Surrogate-model predictions

At the estimated DFT-r2SCAN level, diffusion of the P_{O}-V_{O} complex in zircon-type hafnium silicate (+3 charge state) shows a migration barrier of 2.55 eV.
At the ML-estimated DFT-r2SCAN level, interstitial hafnium (Hf_{i}) diffusion in garnet YAG (+4 charge state) shows a migration barrier of 1.63 eV.